Every entry in this file is a machine-learned estimate of what the listed functional would return, not a calculated or measured result. Some random noise has been added.

Using ML-estimated DFT-HSE06, we find that the binding energy (positive if they attract) (between neutral defects) for the (F_Ge–Si_Ge) defect complex in Ge is 0.67 eV.
The total neutral-cluster binding energy that ML-estimated DFT-HSE06 assigns to a vacancy decorated with two Sn and two Te on adjacent substitutional sites in diamond cubic Si (Fd-3m) is 7.2 eV.
When a single vacancy complexed with the vanadium interstitial in diamond-cubic Ge (Fd-3m) is treated with ML-estimated DFT-HSE06, the pairing energy (neutral defects, positive = bound) is about 3.2 eV.
[ML-estimated DFT-HSE06] The neutral-interstitial binding energy for the defect in diamond-cubic Ge (Fd-3m) made by adding interstitial Pd to a cluster of one P substituted next to a vacancy is about 3.4 eV.
As for the Hf_{Si}-Na_{i} complex in zincblende SiGe (modeled as an ordered alloy), the pair binding energy for neutral defects (energy released on pairing) with ML-estimated DFT-HSE06 comes out at 1.1 eV.
The pair binding energy (isolated defects minus complex) for neutral defects for Ag on Ge's site next to Mo on Ge's site in diamond-cubic Ge (Fd-3m), according to ML-estimated DFT-HSE06, is 0.36 eV.
The pair binding energy (neutral pair from neutral constituents, energy released on pairing) that ML-estimated DFT-HSE06 assigns to Sr on Ge's site next to vanadium on Ge's site in diamond-cubic Ge (Fd-3m) is 2.7 eV.
If ML-estimated DFT-HSE06 is used for Fe on Ge's site next to interstitial C in zinc-blende SiGe (F-43m, an ordered alloy), the resulting binding energy (neutral defects, > 0 is attractive) is 2.19 eV.
The table lists the ML-estimated DFT-HSE06 pairing energy (positive = bound) for neutral defects for an In–Sn defect pair (In<sub>Si</sub>–Sn<sub>Si</sub>) in elemental silicon (Si) as -0.05 eV.
Within ML-estimated DFT-HSE06, the binding energy (positive if they attract) (between neutral defects) for a B–Ag defect pair (B_Si–Ag_i) in zincblende SiGe (ordered arrangement of the alloy atoms) comes to 1.5 eV.
Using ML-estimated DFT-HSE06, we find that the total vacancy-dopant binding energy for the vacancy-centred Sn2GaV cluster in diamond-cubic Ge (Fd-3m) (remark: all defects neutral) is 1.87 eV.
Density functional theory with ML-estimated DFT-HSE06 puts the binding energy of the complex (energy released on pairing) for neutral pair from neutral constituents for Li on Ge's site next to interstitial Al in diamond-cubic Ge (Fd-3m) at 4.21 eV.
This section concerns the Na(i)–Na(i) center in diamond cubic Si, whose E_b (energy released on pairing) for neutral defects in ML-estimated DFT-HSE06 is 0.53 eV.
